A fitted model's guesses for materials that may not exist:

At the ML-r2SCAN meta-GGA level, amorphous (SiO<sub>2</sub>)<sub>0.519</sub>(MgO)<sub>0.376</sub>(Al<sub>2</sub>O<sub>3</sub>)<sub>0.105</sub> (remark: a learned potential made the glass) shows a per-atom formation energy of -2.96 eV/atom.
According to ML-HSE06 hybrid DFT, NaSbO<sub>3</sub> (space group No. 10) has a clamped-ion dielectric permittivity ε(∞) of 3.11.
At the ML-r2SCAN+rVV10 level, amorphous As41Te54Se5 (remark: a learned potential made the glass) shows a density of 5.33 g cm⁻³.
At the ML-r2SCAN with HSE06 band edges level, a native Rb interstitial (Rb<sub>i</sub>) in RbH<sub>2</sub>P<sub>2</sub>O<sub>7</sub> (space group No. 15) (Δμ at the growth limit of lowest defect ΔH<sub>f</sub>) (remark: further charges may be stable) shows a midgap formation energy of 1.85 eV.